Formula & Symmetry & Method & Mean interband ε2 from 800 to 2500 nm \\
\hline
orthorhombic HoPtGa & Pnma & ML-r2SCAN meta-GGA & 38.6 \\
orthorhombic GdVAl$_2$ & Pmmm & ML-r2SCAN meta-GGA & 27.9 \\
tetragonal Hf$_2$SnAs & P4/mmm & ML-r2SCAN meta-GGA & 20.4 \\
tetragonal Ag$_6$PdRh & I4$_1$md & ML-r2SCAN meta-GGA & 38.3 \\
orthorhombic Hf$_2$Ru$_2$Ga & Immm & ML-r2SCAN meta-GGA & 34.8 \\
tetragonal HfZr$_2$Ga & P4/mmm & ML-r2SCAN meta-GGA & 48.2 \\
trigonal Au$_4$In$_3$Sb$_3$ & P3m1 & ML-r2SCAN meta-GGA & 66.2 \\
LaCoAl5 & P4/mmm & ML-r2SCAN meta-GGA & 24.0 \\
monoclinic TaTi$_8$Ga$_3$Fe$_3$Co$_8$ & C2/m & ML-r2SCAN meta-GGA & 31.1 \\
monoclinic SrCa$_2$YFe & Pm & ML-r2SCAN meta-GGA & 32.0 \\
cubic TiNbRu$_2$ & Fm-3m & ML-r2SCAN meta-GGA & 31.5 \\
orthorhombic Sr$_3$PdSn$_2$ & Cmmm & ML-r2SCAN meta-GGA & 23.2 \\
orthorhombic Sc$_7$CuNi$_{24}$ & Pnnm & ML-r2SCAN meta-GGA & 46.7 \\
tetragonal MgSc$_2$In$_{10}$Ga$_5$Sn$_3$ & P4/mmm & ML-r2SCAN meta-GGA & 87.5 \\
tetragonal LiPt$_6$Al & P4/mmm & ML-r2SCAN meta-GGA & 37.4 \\
ScGa4Cu2Si2Rh11 & P-3m1 & ML-r2SCAN meta-GGA & 30.4 \\